Machine-learning estimates, not calculations

The Fe_i defect directly beside Re substituting for W in 2H-WS2 (P63/mmc) was studied in ML-estimated HSE06, where its binding energy (positive if they attract) (Re_W(0) + Fe_i(0) → Re_W–Fe_i(0)) equals 0.44 eV.

The nearest-neighbour pair of a single Ga atom replacing In and Ag at a site normally held by In in bixbyite In2O3 was studied in ML-estimated HSE06, where its binding energy (attraction positive) for Ag_In(-1) + Ga_In(0) → Ag_In–Ga_In(-1) equals 0.24 eV.

Within ML-HSE06, Na occupying one Zr site paired with the Li-on-Hf substitution at nearest-neighbour distance in HfZrO4 (Pc) (an ordered alloy) is found to have a binding energy of the complex formed via Li_Hf(0) + Na_Zr(-1) → Li_Hf–Na_Zr(-1) of 1.43 eV.

The nearest-neighbour pair of one C atom in an interstitial position and a single Ga atom replacing Ge in germanium was studied in ML-estimated HSE06, where its neutral complex dissociation energy equals 0.88 eV.

Within estimated HSE06, an extra, interstitial Cu atom beside W substituting for Hf in monoclinic HfO2 is found to have a complex binding energy for total charge 0 of 0.87 eV.

Within estimated HSE06, Al on Si's site next to Se on Si's site in 3C-SiC (F-43m) is found to have a binding energy of the pair in charge state +1 of 0.93 eV.

Substitutional Ca on the Ga site and substitutional O on the Sb site on neighbouring sites in GaSb-I was studied in estimated HSE06, where its binding energy when E_F lies at mid-gap equals 1.43 eV.

Substitutional Sc on the In site and the Ga_P substitutional defect on neighbouring sites in zinc-blende InP was studied in ML-HSE06, where its binding energy (positive if they attract) (Ga_P(+4) + Sc_In(0) → Ga_P–Sc_In(+4)) equals 0.2 eV.